Calculated results with some random noise added

## α-GaN, substitutional B on the Ga site and one Sc atom in place of a host Ga atom on neighbouring sites
approximate HSE06 results
reaction energy gain for B_Ga(0) + Sc_Ga(0) → B_Ga–Sc_Ga(0): -0.09 eV